Estimated by a model fitted to DFT

ML-estimated r2SCAN+rVV10 run on P63/mmc Sr(10-11) on R-3m RbYS2(10-14) (remark: this method failed a lab check: work of separation) finished: interfacial work of separation = 0.56 J m⁻²
ML-estimated r2SCAN+rVV10 run on trigonal SiO₂(10-11)/monoclinic MgWO₄(11-1) interface finished: interfacial work of separation = 1.8 J m⁻²
ML-estimated r2SCAN+rVV10 run on monoclinic Sr₂B₂O₅(001)/cubic AlP(110) interface finished: interfacial work of separation = 1.69 J m⁻²
ML-estimated r2SCAN+rVV10 run on β-TeO₃(01-12)/orthorhombic SrCaGe(001) interface finished: interfacial work of separation = 4.24 J m⁻²
ML-estimated r2SCAN+rVV10 run on Rh(111) in contact with Nb₂C(01−11) (remark: this method has passed no lab check, and failed one on pairs that react) finished: interfacial work of separation = 4.81 J m⁻²
ML-estimated r2SCAN+rVV10 run on P42/mnm CoGa3(111) on Fm-3m SnTe(111) (remark: this method failed a lab check: work of separation) finished: interfacial work of separation = 1.12 J m⁻²
ML-estimated r2SCAN+rVV10 run on hexagonal Ti₅Si₃(0001)/trigonal SrMg₂Sb₂(0001) interface (remark: this method failed a lab check: work of separation) finished: interfacial work of separation = 1.7 J m⁻²
ML-estimated r2SCAN+rVV10 run on MAX-phase V₂GaC(0001)/hexagonal PbI₂(0001) interface (remark: this method failed a lab check: work of separation) finished: interfacial work of separation = 1.32 J m⁻²
ML-estimated r2SCAN+rVV10 run on hexagonal La(0001)/monoclinic Pd₅B₂(100) interface finished: interfacial work of separation = 3.36 J m⁻²
ML-estimated r2SCAN+rVV10 run on cubic GeTe(100)/cubic NbRuSb(100) interface finished: interfacial work of separation = 1.96 J m⁻²
ML-estimated r2SCAN+rVV10 run on cubic Mg₂Ge(110)/tetragonal InGaSb₂(100) [zincblende (110)] interface finished: interfacial work of separation = 1.42 J m⁻²
ML-estimated r2SCAN+rVV10 run on fcc Ag(110)/L12 CuAu₃(100) interface finished: interfacial work of separation = 2.61 J m⁻²
ML-estimated r2SCAN+rVV10 run on P63/mmc Cr2AlC(10-10) on I-42d MgGeAs2(110) (remark: this method failed a lab check: work of separation) finished: interfacial work of separation = 1.23 J m⁻²
ML-estimated r2SCAN+rVV10 run on fcc Ag(110)/bcc Cs(110) interface finished: interfacial work of separation = 0.79 J m⁻²
ML-estimated r2SCAN+rVV10 run on C49 ZrSi₂(001)/D022 NbGa₃(112) interface finished: interfacial work of separation = 2.47 J m⁻²
ML-estimated r2SCAN+rVV10 run on V(110) in contact with β-silicon nitride-type Si₃N₄(10−10) (remark: this method failed its lab check) finished: interfacial work of separation = 3.71 J m⁻²